According to ML-HSE06 + SOC, the GaAs₁₋ₓPₓ (x = 0.6875)–HgₓMg₁₋ₓS (x = 0.0625) heterointerface (substrate: GaAs(001)) (remark: this method failed a lab check) has an Ec(second layer) - Ec(first layer) of 0.0 eV.
According to ML-r²SCAN+D4, the (112̄1) facet of aluminum vanadium indium sulfide AlVInS₆ [#162] has a surface energy of 0.2 J/m^2.
At the ML-r²SCAN level, Ca2ZnB6O12 [P-1] shows a valence-band hole effective mass of 5 mₑ.
At the ML-PBEsol level, Ti₆OF₂ [#58] shows an electrical resistivity at 300 K of 88 μΩ·cm.